Estimates, from a fitted model

For each compound: ML-estimated heat of formation [eV atom⁻¹]; ML-estimated melting temperature [K]
Pb0.4Cd0.6NbS2: -0.97 1393
SnSeO4: -1.37 985
BaMgGa4Hg2O10: -2.02 1472
Ni2C: 0.07 1393
KBaReBr2O10: -1.09 847
Li13Ge4: -0.36 1056
CsNa3F4: -2.94 1081
Rb2GeBr6: -1.34 746
PtAu5: 0.01 1302
Pd3Ir: 0.08 1788
Ga3Al: -0.05 410
BaZn(CO3)2: -2.12 1205
MnLa(SbO3)2: -2.25 1311
EuTlF3: -3.17 1114
P-1 KFe(OH)3·3H2O: -1.20 590
NaMnO4: -1.36 625
K0.9Rb0.1SiSe3: -0.90 825
Ce2CoNb3: -0.13 1241
KAlH2CO5: -2.06 896
KMo2O6: -2.08 1011
Hg2PCl9: -0.79 361
La2O5: -2.84 1853
PO2: -2.17 613
Ni3SO6: -1.41 1584
Ti3MnO7: -3.08 1765
Sm3PO3: -3.22 2290
V3AgO7: -2.15 1299
SrBr2(H2O)2: -1.55 641
GdS3: -1.55 1437
Ba3Li4C2N6: -0.87 1304
Ca2NiMoO6: -2.51 1918
InB4: 0.08 1660